Estimates, from a fitted model

For each compound: ML-estimated forbidden gap [eV]; ML-estimated bulk modulus K [GPa]; ML-estimated melting point [K]; ML-estimated thermal conductivity [W/(m K)]
ZnSe0.28S0.72 | 3.21, 74, 1815, 8.1
AuAgSe4 | 0.67, 37.0, 831, 1.04
RbLuTe2 | 2.49, 30.7, 1579, 1.68
YMn0.2H2.8 | 1.88, 72, 1283, 3.90
Ca3In2O6 | 3.76, 121, 1977, 4.11
Ni0.83Be0.17O | 3.90, 188, 2077, 11.8
WS1.68Se0.32 | 1.99, 58, 1622, 54
Ba6Se5O | 3.09, 42.6, 1877, 1.86
ZnIn2Se3.3Te0.7 | 1.71, 37.1, 1286, 1.89
B2ZnS4 | 3.56, 90, 1263, 7.3
Ru3MgSI9O31 | 2.12, 34.3, 729, 1.54
CuAlY3Se7 | 1.98, 61, 1467, 0.96
Cs4Rb0.03Li0.97Se4HO0.5 | 1.79, 14.7, 741, 0.428
Li4.31Cr0.69TeO6 | 2.70, 95, 1429, 2.27
AgSmBaTe3 | 1.40, 37.2, 1425, 0.78
LuYO3 | 5.89, 158, 2587, 4.68
Mg0.47Co0.53FeBO4 | 1.97, 163, 1469, 5.3
Ga0.7As1.3Se0.003 | 0.99, 53, 1067, 5.1
SnVLa2O6 | 1.22, 143, 2044, 2.47
MoSrSF | 1.06, 84, 1585, 3.47
Li2CS2.4O0.6 | 4.09, 19.1, 720, 1.94
PdMg2O4 (Cmmm) | 2.06, 147, 1794, 8.2
CrV2O4 | 1.08, 161, 2109, 6.2
CoC2As2 | 1.29, 66, 950, 10.9
Na0.66K0.34AsSe2 (Cc) | 1.90, 17.8, 681, 0.86
Ho2HgSe3.96S0.04 | 1.35, 62, 1588, 1.11
NaInGeSe3.95S0.05 | 2.37, 22.1, 909, 1.00
RbScTe2O6 | 3.92, 35.5, 1241, 1.36
Na2SiTeO6 | 4.47, 87, 1402, 3.53
Fe1.85Ga0.15O3 | 2.25, 205, 1694, 8.0
Te6P2Pb4O21 | 3.84, 42.9, 1044, 0.93
Si3Bi2Se9 | 1.19, 29.4, 1010, 0.96